formula & space group & case & theory & remark & result \\
\hline
Li8SnO6 (octalithium stannate) & R-3 & tin-on-lithium antisite defect (Sn_Li), under the most favorable growth conditions for the defect & ML-r2SCAN with HSE06 band edges & further charges may be stable & defect formation energy E^f for a mid-gap Fermi level 2.57 eV \\
SnCdCu2Se3S & Cm & arsenic incorporated on the selenium sublattice (As_Se), under the most favorable growth conditions for the defect & ML-r2SCAN with HSE06 band edges & further charges may be stable & defect formation energy E^f for a mid-gap Fermi level 1.04 eV \\
Al2RaO4 & P6_3 & radium self-interstitial (Ra_i), under the most favorable growth conditions for the defect & ML-r2SCAN with HSE06 band edges & further charges may be stable & defect formation energy E^f for a mid-gap Fermi level -0.56 eV \\
CdZnS2 & P-4m2 & Cu on Cd's site & an ML model of the study of a defect (r2SCAN, against HSE06's band edges, with one trapped carrier's self-interaction removed) & further charges may be stable & energy of formation of the defect with the Fermi energy at the gap centre, in the growth limit that favours it 0.31 eV \\
Ge4Te3Pb3S6 & Imm2 & S on Ge's site, in the growth that favours it most & ML-r2SCAN+rVV10 with HSE06 band edges & further charges may be stable & defect formation energy E^f for a mid-gap Fermi level 1.55 eV \\
BiLuO3 & Pnma & nickel incorporated on the lutetium sublattice (Ni_Lu), under the most favorable growth conditions for the defect & ML-r2SCAN with HSE06 band edges & further charges may be stable & defect formation energy E^f for a mid-gap Fermi level -0.10 eV \\
TlRbS2 & I4/mcm & rubidium vacancy (V_Rb), under the most favorable growth conditions for the defect & ML-r2SCAN+rVV10 with HSE06 band edges & further charges may be stable & defect formation energy E^f for a mid-gap Fermi level 0.88 eV \\
Y2Ge2O7 (yttrium digermanate) & Fd-3m & calcium incorporated on the yttrium sublattice (Ca_Y), under the most favorable growth conditions for the defect & ML-r2SCAN with HSE06 band edges & further charges may be stable & defect formation energy E^f for a mid-gap Fermi level -0.03 eV \\
GaSb (gallium(III) antimonide) & P6_3mc & germanium incorporated on the antimony sublattice (Ge_Sb), under the most favorable growth conditions for the defect & ML-r2SCAN+rVV10 with HSE06 band edges & further charges may be stable & defect formation energy E^f for a mid-gap Fermi level -0.12 eV \\
MnYRbTe3 & Cmcm & rubidium-on-yttrium antisite defect (Rb_Y), under the most favorable growth conditions for the defect & ML-r2SCAN with HSE06 band edges & further charges may be stable & defect formation energy E^f for a mid-gap Fermi level 1.16 eV \\
HfOS & P213 & Cl on O's site, in the growth that favours it most & ML-r2SCAN with HSE06 band edges & further charges may be stable & defect formation energy E^f for a mid-gap Fermi level 1.47 eV \\
Bi2SiO5 & Cmc21 & Zn on Bi's site & an ML model of the study of a defect (r2SCAN, against HSE06's band edges) & further charges may be stable & energy of formation of the defect with the Fermi energy at the gap centre, in the growth limit that favours it 1.31 eV \\